ML-r2SCAN + SOC predicts that HfNiO6Se (No. 163) has a r²SCAN bandgap including SOC of 2.30 eV. ML-r2SCAN + SOC gives Be6H4N2O5Pb (No. 14) a r²SCAN bandgap including SOC of 3.39 eV. ML-r2SCAN + SOC gives Cs4CuO2RbSe (No. 123) a r²SCAN bandgap including SOC of 1.03 eV. ML-r2SCAN + SOC predicts that HfTiRu2Sb2 (Pm) has a r²SCAN bandgap including SOC of 0.72 eV. ML-r2SCAN + SOC gives tetragonal lanthanum orthoniobate a r²SCAN bandgap including SOC of 4.72 eV. ML-r2SCAN + SOC predicts that Bi2NaO6Ta (No. 14) has a r²SCAN bandgap including SOC of 2.89 eV. ML-r2SCAN + SOC gives dirubidium oxide (No. 166) a r²SCAN bandgap including SOC of 1.70 eV. ML-r2SCAN + SOC predicts that AuCuMo4O16Sb2 (No. 15) has a r²SCAN bandgap including SOC of 0.99 eV. ML-r2SCAN + SOC predicts that CdGeSe2 (No. 156) has a r²SCAN bandgap including SOC of 1.08 eV. ML-r2SCAN + SOC predicts that Ag2OS2Te (No. 36) has a r²SCAN bandgap including SOC of 1.66 eV. ML-r2SCAN + SOC gives C14Ga4I18O2 (No. 2) a r²SCAN bandgap including SOC of 1.13 eV. ML-r2SCAN + SOC gives C3H2NaN5O5 (P21/c) a r²SCAN bandgap including SOC of 2.31 eV. ML-r2SCAN + SOC predicts that BiAg2GaSe6 (P21/m) has a r²SCAN bandgap including SOC of 0.32 eV. ML-r2SCAN + SOC predicts that K2Pt(H2O2)(CP)4 (No. 15) has a r²SCAN bandgap including SOC of 1.48 eV. ML-r2SCAN + SOC gives C12H12IrN3O (No. 2) a r²SCAN bandgap including SOC of 2.04 eV. ML-r2SCAN + SOC predicts that Cu2HgGeSeS3 (Cm) has a r²SCAN bandgap including SOC of 0.18 eV. ML-r2SCAN + SOC gives C6H5I3PSn (No. 9) a r²SCAN bandgap including SOC of 1.98 eV. ML-r2SCAN + SOC gives AgAlS5Y2 (No. 36) a r²SCAN bandgap including SOC of 1.80 eV. ML-r2SCAN + SOC gives AuCl5Rb2 (No. 107) a r²SCAN bandgap including SOC of 0.98 eV. ML-r2SCAN + SOC predicts that ClIP2Sr4 (No. 166) has a r²SCAN bandgap including SOC of 1.85 eV. ML-r2SCAN + SOC gives Na3Ag5Cl8 (R-3m) a r²SCAN bandgap including SOC of 2.00 eV. ML-r2SCAN + SOC gives Br2CdClK (No. 63) a r²SCAN bandgap including SOC of 3.52 eV. ML-r2SCAN + SOC predicts that Al2AuCuS4 (No. 82) has a r²SCAN bandgap including SOC of 1.60 eV. ML-r2SCAN + SOC gives N2Sr6Te3 (No. 167) a r²SCAN bandgap including SOC of 2.04 eV.